Ag2InGaTe4 (P2_1), evaluated at temperature T = 300 K by ML-r2SCAN meta-GGA → lattice thermal conductivity (c) 1.12 W/(m K)
ZnP2N4 (R-3) by ML-r2SCAN meta-GGA → refractive index 2.10
ScTi2C3 (P-3m1) by ML-DFT (PBEsol) → Young's modulus 352 GPa
Li3InF6 (C2/c) by ML-r2SCAN meta-GGA → highest phonon frequency 602 cm-1